Output of a DFT surrogate:

amorphous Si15Sb8Se77 was studied in ML-HSE06 (remark: a learned potential made the glass), where its estimated band gap (tail states excluded) equals 2.22 eV.
Within ML-r2SCAN+rVV10, P-421m BaS3(001) with a Fm-3m MgO(100) overlayer (remark: this method failed a lab check) is found to have an ideal work of separation (W_sep) of 0.27 J m⁻².
Within ML-r²SCAN, MgPd2Zn (Fm-3m) is found to have an estimated bandgap of 0.00 eV.
amorphous 67.9SnO2-13.1Ga2O3-13.1ZnO-6In2O3 (mol%) was studied in ML-r2SCAN+rVV10 (remark: a learned potential made the glass), where its elastic modulus equals 125 GPa.
Within ML-r2SCAN+U and HSE06, Sr3Fe4TeO12 (R3m, #160) is found to have an ε_∞ of 4.74.
Mg4Zr2N3F7 (P21/c, #14) was studied in ML-r2SCAN, quasi-harmonic to first order, where its average linear CTE at 300 K (r2SCAN) equals 12.3 ppm/°C.
Within ML-r²SCAN, Ti2ReSi (Ama2, #40) is found to have an estimated bandgap of 0.00 eV.
Within ML-r2SCAN+U, the neutral V_{Ti} defect in Ti3PtO (I4/mcm, #140) (Ti-rich conditions) is found to have a formation enthalpy of 1.79 eV.
The (01-1) surface of K8Ag8Al7GaCl40 (P-1) was studied in ML-r²SCAN, where its surface energy per unit area equals 0.11 J m⁻².
CaY15Si16 (Cmm2, #35) was studied in ML-r²SCAN, where its bulk modulus equals 87 GPa.
amorphous Ge52As16Se14S18 was studied in ML-r2SCAN+rVV10 (remark: a learned potential made the glass), where its mass density equals 4.53 g cm⁻³.
Within ML-r²SCAN, the (100) surface of Co4Ga3Al (P4/mmm, #123) is found to have a surface energy per unit area of 2.29 J m⁻².
Within ML-r²SCAN, amorphous 41.7Ta2O5-32.2La2O3-26.1ZrO2 (mol%) (remark: a learned potential made the glass) is found to have an ε(0) of 21.4.
K3RbTa4W4O24 (P-1, #2) was studied in ML-r²SCAN, where its ε_∞ equals 4.09.
Rb2N6O4Br2·2H2O (P21/c, #14) was studied in ML-r2SCAN and r2SCAN+rVV10, where its static relative permittivity equals 5.79.
Within ML-GW (G₀W₀@HSE06), SmRuAsO (P4/nmm, #129) (remark: 4f levels left out) is found to have an estimated bandgap of 0.33 eV.
Within ML-r²SCAN, Zr5Ga7Sb2Pd5 (P-6m2, #187) is found to have a heat of formation of -0.66 eV atom⁻¹.
Within ML-r²SCAN, the ErH2–GaSb(001) interface is found to have an areal energy density of the interface of 0.23 J m⁻².
the AlGaAs (43.75% Al)/In0.125Ga0.875As0.625P0.375 heterojunction on a (001) In0.8125Ga0.1875P substrate was studied in ML-HSE06 with spin–orbit coupling (remark: this method failed a lab check), where its CBO (In0.125Ga0.875As0.625P0.375 relative to Al0.4375Ga0.5625As) equals -0.33 eV.
P63mc CdS(10-10) with a C2/c SrAl4O7(110) overlayer was studied in ML-r2SCAN+rVV10 (remark: this method failed a lab check), where its ideal work of separation (W_sep) equals 1.07 J m⁻².
Within ML-HSE06, amorphous Ga0.6La0.4O1.054N0.297 (remark: a learned potential made the glass) is found to have an estimated electronic gap counting tail states of 3.65 eV.
Within ML-r²SCAN, RbLiTa2O6 (P4/mmm, #123) is found to have a clamped-ion permittivity ε_∞ computed with the r2SCAN functional of 4.99.
Within ML-r2SCAN+U, Sr6Mn5S16 (Cmce) is found to have a shear modulus μ of 23.3 GPa.
Within ML-HSE06, the P_{C} defect in C6H9NO3 (Pca21, #29) (remark: further charges may be stable) is found to have a trap level E_t − E_v (0/−1) of 3.49 eV.
Within ML-r²SCAN, Ni and Rh on each other's sites in NiRh2S4 (Fd-3m) (charge: 0) is found to have a site-exchange energy for two neighboring atoms of 0.61 eV.
Within ML-HSE06, the N_{O} defect in niobium(V) oxide (Nb2O5) (Cm, #8) (remark: further charges may be stable) is found to have a trap level E_t − E_v (+1/0) of 1.16 eV.
Within ML-r²SCAN, TiPt3 on InAs(001) is found to have an areal energy density of the interface of 0.88 J m⁻².
the Ru–BeTe(001) interface was studied in ML-r²SCAN, where its areal energy density of the interface equals 1.77 J m⁻².
The Fe_{Ge} defect in germanium monosulfide (GeS) (Pnma, #62) was studied in an ML model of the study of a defect (r2SCAN+rVV10, against HSE06's band edges) (remark: further charges may be stable), where its mid-gap defect formation energy in the most favourable chemical-potential limit equals 1.16 eV.
CoMn2O5 (Imma, #74) was studied in ML-r2SCAN+U, where its shear modulus μ equals 79 GPa.
Hg2HfSeSCl4 (Pmm2) was studied in ML-HSE06, where its estimated bandgap equals 3.11 eV.
the F-43m ZnSe(110)/Fm-3m RbBr(110) heterojunction was studied in ML-r2SCAN+rVV10 with HSE06 band edges, where its VBO (ZnSe relative to RbBr) equals 1.76 eV.